According to ML-r2SCAN with hybrid band edges, the gallium antimonide–a-LaN interface (remark: a learned potential made the glass; this method failed a lab check) has an electron barrier of 0.7 eV.